Rough figures, taken from calculations and perturbed at random

| Compound | Space group | System | Theory | Remark | Result |
|---|---|---|---|---|---|
| 4H-silicon carbide | P63mc | complex of Si-site vanadium and Si-site Ga | approximate HSE06 | - | binding energy of the complex ((Ga_Si-vanadium_Si) (q = -1) formed from Ga_Si (q = -1) + vanadium_Si (q = 0), > 0 is attractive) 0.07 eV |
| monoclinic hafnia | - | nearest-neighbor Ta_Hf–Ba_Hf pair | approximate HSE06 | the host may rearrange around Ba_Hf–Ta_Hf(+1); the host may rearrange around Ba_Hf(0) | binding energy of the complex ((Ba_Hf-Ta_Hf) (q = +1) formed from Ba_Hf (q = 0) + Ta_Hf (q = +1), > 0 is attractive) 0.28 eV |
| monoclinic zirconium dioxide | - | V_Zr defect | approximate HSE06 | the host may rearrange around v_Zr(-1); v_Zr can rearrange into a lower defect | (-/4-) thermodynamic transition level above the valence band edge 2.05 eV |
| germanium (Ge) | - | nearest-neighbor In_Ge–B_Ge pair | approximate HSE06 | - | binding energy of the complex (neutral pair from neutral constituents, > 0 is attractive) -0.07 eV |
| rhombohedral LaAlO3 | R-3c | Mg on Al's site next to Sr on La's site | approximate HSE06 | the host may rearrange around Mg_Al–Sr_La(+2) | binding energy of the complex ((Mg_Al-Sr_La) (q = +2) formed from Mg_Al (q = +2) + Sr_La (q = 0), > 0 is attractive) 0.84 eV |
| gallium(III) nitride (GaN) | - | nearest-neighbor Li_Ga–Ge_Ga pair | approximate HSE06 | - | binding energy of the complex ((Ge_Ga-Li_Ga) (q = +1) formed from Ge_Ga (q = +1) + Li_Ga (q = 0), > 0 is attractive) 0.4 eV |
| sapphire (aluminum oxide) | - | nearest-neighbor Zn_Al–F_O pair | approximate HSE06 | - | binding energy of the complex ((F_O-Zn_Al) (q = -2) formed from F_O (q = -1) + Zn_Al (q = -1), > 0 is attractive) 1.31 eV |
| calcium fluoride (CaF2) | Fm-3m | nearest-neighbor H_i–Na_Ca pair | approximate HSE06 | - | binding energy of the complex ((Na_Ca-H_i) (q = -2) formed from Na_Ca (q = -1) + H_i (q = -1), > 0 is attractive) -0.61 eV |
| silicon (Si) | - | nearest-neighbor H_i–C_Si pair | approximate HSE06 | - | (+/0) thermodynamic transition level above the valence band edge -0.13 eV |